Crystal & Symmetry & Theory & Predicted bandgap [eV] \\
\hline
tetragonal Ba2SiSe4 & P42/ncm & ML-r2SCAN meta-GGA & 2.67 \\
AlMo3Se6 & P-1 & ML-r2SCAN meta-GGA & 0.12 \\
monoclinic PtCu2Sn8 & C2/m & ML-r2SCAN meta-GGA & 0.00 \\
hexagonal La2IrGe3 & P6/mmm & ML-r2SCAN meta-GGA & 0.00 \\